Properties predicted by machine learning for real and hypothetical materials (not first-principles results):

Sn(100) on V-ended SrVO3(001) (cubic perovskite structure) by ML-r2SCAN+rVV10 (remark: this method failed a lab check) => work of separation (WoS) 0.7 J/m²
HfSiO<sub>4</sub>(101) covered by La(111) by ML-r2SCAN+rVV10 (remark: this method failed a lab check) => work of separation (WoS) 1.8 J/m²
Pt<sub>2</sub>Si(101) covered by Nb(110) by ML-r2SCAN+rVV10 (remark: this method failed a lab check) => work of separation (WoS) 3.9 J/m²
Ta<sub>2</sub>C(01−11) covered by Pt(111) by ML-r2SCAN+rVV10 (remark: this method failed a lab check) => work of separation (WoS) 4.8 J/m²
Al-terminated Ti<sub>2</sub>AlC(0001) covered by Hf(0001) by ML-r2SCAN+rVV10 (remark: this method failed a lab check) => work of separation (WoS) 3.5 J/m²
CuAu(101) on AlF3(11−20) (rhombohedral trifluoride structure) by ML-r2SCAN+rVV10 (remark: this method failed a lab check) => work of separation (WoS) 0.3 J/m²
BaSO<sub>4</sub>(100) covered by W(110) by ML-r2SCAN+rVV10 (remark: this method failed a lab check) => work of separation (WoS) 0.7 J/m²
SnO(001) covered by Zn(0001) by ML-r2SCAN+rVV10 (remark: this method failed a lab check) => work of separation (WoS) 0.5 J/m²
B-terminated W<sub>2</sub>B(001) covered by Ru(0001) by ML-r2SCAN+rVV10 (remark: this method failed a lab check) => work of separation (WoS) 5.2 J/m²
Sr(111) on LiTaO3(11−20) (lithium niobate structure) by ML-r2SCAN+rVV10 (remark: this method failed a lab check) => work of separation (WoS) 1.4 J/m²
V(110) on CaO(001) (rock salt structure) by ML-r2SCAN+rVV10 (remark: this method failed a lab check) => work of separation (WoS) 1.2 J/m²
Hf(0001) on TiC(001) (rock salt structure) by ML-r2SCAN+rVV10 (remark: this method failed a lab check) => work of separation (WoS) 3.7 J/m²
MoC(10−10) covered by Pd(111) by ML-r2SCAN+rVV10 (remark: this method failed a lab check) => work of separation (WoS) 4.4 J/m²
Ir(111) on S-ended Ti2SC(0001) (211 MAX structure) by ML-r2SCAN+rVV10 (remark: this method failed a lab check) => work of separation (WoS) 2.1 J/m²
TaSi<sub>2</sub>(10−11) covered by Mo(110) by ML-r2SCAN+rVV10 (remark: this method failed a lab check) => work of separation (WoS) 4.3 J/m²
Re(0001) on YAlO3(100) (orthorhombic perovskite structure) by ML-r2SCAN+rVV10 (remark: this method failed a lab check) => work of separation (WoS) 1.6 J/m²